These calculated values have been blurred a little, so none is exact.

Density functional theory with approximate DFT-r2SCAN puts the relative energy of the most stable configuration found at 3.3 Å separation (q = -2, closest pair set to zero) for nitrogen on the oxygen site paired with boron on the silicon site in zircon-type HfSiO4 at -0.34 eV.
The approximate DFT-r2SCAN result for the relative energy of the most stable configuration found at 4.33 Å separation (q = +1, closest pair set to zero) of the oxygen vacancy paired with calcium on the yttrium site in cubic Y2O3 is 0.59 eV.
With exchange and correlation described by approximate DFT-r2SCAN, the relative energy of the most stable configuration found at 4.31 Å separation (q = +2, closest pair set to zero) for silicon on the indium site paired with fluorine on the oxygen site in bixbyite In2O3 (Ia-3) is about 0.60 eV.
Turning to Be on Ga's site next to a vacancy of Ga in zinc-blende GaAs (F-43m) (remark: Be_Ga–v_Ga can rearrange into a lower defect), the approximate DFT-r2SCAN relative energy of the most stable configuration found at 5.67 Å separation (q = -4, closest pair set to zero) amounts to -0.47 eV.
With the approximate DFT-r2SCAN functional, the relative energy of the most stable configuration found at 4.52 Å separation (q = -1, closest pair set to zero) for a substitutional tellurium impurity paired with a substitutional gold impurity in diamond cubic Si (Fd-3m) works out to 1.0 eV.
The entry for the germanium vacancy paired with fluorine on the oxygen site in argutite (GeO2) (remark: F_O–v_Ge can rearrange into a lower defect) records the approximate DFT-r2SCAN relative energy of the most stable configuration found at 4.33 Å separation (q = -3, closest pair set to zero) as about 1.45 eV.
The entry for niobium on the zirconium site paired with fluorine on the oxygen site in monoclinic ZrO2 records the approximate DFT-r2SCAN relative energy of the most stable configuration found at 3.75 Å separation (q = +2, closest pair set to zero) as about -0.3 eV.
For the gallium–vacancy pair in diamond cubic Si (Fd-3m), approximate DFT-r2SCAN gives the relative energy of the most stable configuration found at 4.52 Å separation (q = -1, closest pair set to zero) as 0.9 eV.
Question: For molybdenum on the indium site paired with carbon on the oxygen site in cubic In2O3 (remark: a level of C_O–Mo_In may be missing), what is the relative energy of the most stable configuration found at 3.83 Å separation (q = +1, closest pair set to zero) in approximate DFT-r2SCAN? Answer: 1.7 eV.
Checked the approximate DFT-r2SCAN relative energy of the most stable configuration found at 4.75 Å separation (q = 0, closest pair set to zero) for F on O's site next to Y on Hf's site in HfO2 (Pca21) and got about 0.21 eV.
The table lists the approximate DFT-r2SCAN relative energy of the most stable configuration found at 4.51 Å separation (q = -1, closest pair set to zero) for nitrogen on the oxygen site paired with aluminum on the yttrium site in cubic Y2O3 as 0.1 eV.
In the case of magnesium on the zinc site paired with silver on the zinc site in B4 ZnO, the relative energy of the most stable configuration found at 4.56 Å separation (q = -1, closest pair set to zero) from approximate DFT-r2SCAN is about 0.1 eV.
Our approximate DFT-r2SCAN estimate of the relative energy of the most stable configuration found at 3.61 Å separation (q = +2, closest pair set to zero) for scandium on the silicon site paired with fluorine on the carbon site in 4H-SiC is about 1.4 eV.
Approximate DFT-r2SCAN predicts the relative energy of the most stable configuration found at 4.37 Å separation (q = +1, closest pair set to zero) for the oxygen vacancy paired with aluminum on the titanium site in tetragonal SrTiO3 (I4/mcm) (remark: sensitive to the host's soft mode; the perfect host can distort, which the reference lacks) to be about 0.1 eV.
Approximate DFT-r2SCAN predicts the relative energy of the most stable configuration found at 4.18 Å separation (q = -1, closest pair set to zero) for silicon on the hafnium site paired with nitrogen on the oxygen site in HfO2 (Pca21) to be 0.32 eV.
Approximate DFT-r2SCAN predicts the relative energy of the most stable configuration found at 4.54 Å separation (q = 0, closest pair set to zero) for N on O's site next to Ta on Hf's site in HfZrO4 (Pc, an ordered alloy) to be 0.22 eV.
Within approximate DFT-r2SCAN, the relative energy of the most stable configuration found at 4.9 Å separation (q = +1, closest pair set to zero) for N on P's site next to Sn on In's site in zinc-blende InP (F-43m) comes to about -0.10 eV.
